Estimated by a model fitted to DFT

| formula | theory | remark | work of separation [J/m²] |
|---|---|---|---|
| R-3m RbTmO2(10-14) on P63mc CdSe(11-20) | ML-predicted r2SCAN+rVV10 | - | 0.6 |
| P63/mmc BaAgSb(10-10) on P-1 Mg2V2O7(010) | ML-predicted r2SCAN+rVV10 | - | 0.88 |
| Hf2S(0001) deposited on RuP2(001) | ML-predicted r2SCAN+rVV10 | this method failed a lab check: work of separation | 4.4 |
| I4/mcm Mo5Ge3(110) on Pnma GeSe(100) | ML-predicted r2SCAN+rVV10 | this method failed a lab check: work of separation | 1.95 |
| Th(100) deposited on Ti2AlN(0001) | ML-predicted r2SCAN+rVV10 | - | 3.04 |
| SmRh(110) deposited on CuInSe2(101) | ML-predicted r2SCAN+rVV10 | this method failed a lab check: work of separation | 1.84 |
| BaSnO3(110) deposited on Ba3Nb2O8(01-12) | ML-predicted r2SCAN+rVV10 | - | 1.39 |
| monoclinic MoO2(10-1) deposited on Pd2Si(0001) | ML-predicted r2SCAN+rVV10 | - | 1.54 |
| TaO2(110) deposited on Si(111) | ML-predicted r2SCAN+rVV10 | this method failed a lab check: work of separation | 2.06 |
| Ir(100) deposited on LaZn(110) | ML-predicted r2SCAN+rVV10 | - | 4.55 |
| Pt(110) deposited on MnPd(110) | ML-predicted r2SCAN+rVV10 | - | 4.2 |
| MgI2(0001) deposited on TeO3(01-12) | ML-predicted r2SCAN+rVV10 | - | 0.34 |
| TeO2(101) deposited on ScVO4(110) | ML-predicted r2SCAN+rVV10 | - | 0.59 |
| K(100) deposited on Cu2SnTe3(101) | ML-predicted r2SCAN+rVV10 | - | 0.94 |
| W5Si3(110) deposited on PbSe(110) | ML-predicted r2SCAN+rVV10 | this method failed a lab check: work of separation | 1.84 |
| Cu3Al(001) deposited on Cs2S(101) | ML-predicted r2SCAN+rVV10 | this method failed a lab check: work of separation | 0.6 |
| YB4(100) deposited on c-BN(110) | ML-predicted r2SCAN+rVV10 | this method failed a lab check: work of separation | 1.69 |
| YMg(100) deposited on Zr5Si3(10-10) | ML-predicted r2SCAN+rVV10 | - | 2.62 |
| Im-3m K(110) on I-42d CdSnAs2(110) | ML-predicted r2SCAN+rVV10 | this method failed a lab check: work of separation | 1.17 |
| Pm-3m ScAl3(111) on R-3m SnSb2Te4(0001) | ML-predicted r2SCAN+rVV10 | this method failed a lab check: work of separation | 0.84 |
| WSi2(110) covered by TiAl(101) | ML-predicted r2SCAN+rVV10 | this method has passed no lab check, and failed one on pairs that react | 3.71 |
| PtAl(100) deposited on Ag2BaGeS4(001) | ML-predicted r2SCAN+rVV10 | this method failed a lab check: work of separation | 1.13 |
| Zr(0001) deposited on Fe2O3(0001) | ML-predicted r2SCAN+rVV10 | this method failed a lab check: work of separation | 3.57 |
| CsBr(110) deposited on AgGaS2(101) | ML-predicted r2SCAN+rVV10 | - | 0.39 |